Approximate values from a learned model for possibly hypothetical materials (not first-principles results):

Compound & Space group & Functional & Absorption of a small sphere in water (400 to 700 nm) [μm²/μm³] \\
\hline
tetragonal AuFe₂Nb₃ & P4/mmm, #123 & ML-r²SCAN & 12 \\
cubic Al₁₃Os₄ & P-43m, #215 & ML-r²SCAN & 7.4 \\
Sr12In3Co2Ru4 & R-3m & ML-r²SCAN & 24 \\
tetragonal PdCo₂Zr₅ & I4/mcm, #140 & ML-r²SCAN & 14 \\
ScZrCoCu & F-43m & ML-r²SCAN & 18 \\
orthorhombic GaZnLa & Pnma, #62 & ML-r²SCAN & 13 \\
ScY3C2Te2 & P3m1 & ML-r²SCAN & 14 \\
LaInGa & P-6m2 & ML-r²SCAN & 14 \\
monoclinic Ru₁₂Mo₁₄NbMg₃ & P2/m, #10 & ML-r²SCAN & 7.6 \\
rhombohedral InAg₂NiLi₄ & R-3m, #166 & ML-r²SCAN & 25 \\
cubic GaInRh & F-43m, #216 & ML-r²SCAN & 22 \\
orthorhombic Hf₂C & Pnma, #62 & ML-r²SCAN & 17 \\
tetragonal CrLaGe & P4/nmm, #129 & ML-r²SCAN & 13 \\
hexagonal Ca₂TbLuB₄Pt₆ & P6/mmm, #191 & ML-r²SCAN & 21 \\
orthorhombic Ru₃HfSc₂Si₃ & Amm2, #38 & ML-r²SCAN & 11 \\
rhombohedral Ti₂GeAs & R-3m, #166 & ML-r²SCAN & 12 \\